Task: estimate the ML-r2SCAN meta-GGA result for the (0001) Zr3SrC2P2 surface (R-3m, No. 166).
Answer: work function φ 2.28 eV

Q: What does ML-DFT (PBEsol) give for the (010) CdTa surface (Cmcm, No. 63)?
A: The work function φ is 4.20 eV.